Surrogate-model predictions

ML-estimated HSE06 gives a Cu interstitial beside an O vacancy in α-Al2O3 (remark: shallow levels aren't counted) a ε(+2/+1) measured down from the conduction band edge of 5.1 eV.

estimated HSE06 gives the As_N-V_N complex in wurtzite AlN (remark: shallow levels aren't counted) a transition level below conduction band (+2/+1) of 4.51 eV.